Estimates, from a fitted model

# ML-estimated modulus of compression [GPa]; ML-estimated total thermal conductivity [W/(m K)]; ML-estimated Young's modulus [GPa]; ML-estimated volume per atom [Å³]; ML-estimated characteristic Debye temperature [K]
HgAsBr₇ | 12.2 0.61 15.9 32.9 120
LiH3(RhO3)2 | 88 2.72 96 8.75 420
AlGeTe | 31.3 10.4 48.7 27.3 220
CdO₂ | 131 5.7 110 12.43 370
WS2Br2 | 15.3 1.78 23.1 27.2 140
Ir₀.₁₇Rh₀.₈₃ (space group Fm3̄m, #225) | 281 134 400 13.81 470
Au2Se | 51 2.99 15.1 23.3 84
Ta₀.₄BW₀.₆ | 332 42.1 545 10.56 530
Cu₂Y(PO₄)₂ | 73 3.32 107 12.13 450
NbSb | 132 9.7 178 20.7 340
Co2LuO4 | 187 5.8 189 10.89 420
H₁₂Mn₂O₁₃ | 20.5 2.28 26.6 9.53 320
Sr₃Gd₅Sb₉ | 52 5.5 68 30.4 210
HGa₃ | 45.5 21.9 66 16.65 280
Ho1.8Nd0.2Ir2O7 | 199 3.53 197 11.95 380
Mg0.4SiZn1.6 | 72 7.9 117 17.58 420
SrTiSiO₅ | 120 2.69 176 12.17 550
Bi0.62Sb1.38Te3 | 38.5 1.19 49.2 32.4 170
PtSnSe₄ | 41.7 4.43 58 23.2 200
Fe₂.₉₄₂Mn₀.₀₅O₄ | 185 6.7 167 10.23 530
TaSiS | 132 12.7 217 16.13 410
MgGaRh₂ | 171 132 217 13.98 410
Cs2RuF6 | 19.4 1.00 24.5 19.22 170
Ni₄GeAs₃ | 138 19.5 143 14.03 330
TiN₀.₉₃₁₂Se₀.₀₂₈₈ | 290 39.6 439 9.80 830
AlSb₂Zr₅ | 111 8.5 161 21.4 300
RbZnCl₃ | 15.6 0.72 20.4 28.2 170
Hf3NbFe8 | 183 13.2 220 14.11 390
MnCoSb₃ | 81 3.17 117 20.8 260
Ba₀.₂₀₅Eu₀.₇₉₃Ti₂.₃O₁.₇ | 121 2.61 164 15.17 380
B₂Mo₀.₇₃Ta₀.₂₇ | 291 45.1 473 8.66 680
ZrSe₁.₉₉Te₀.₀₁ | 35.8 5.6 57 25.2 220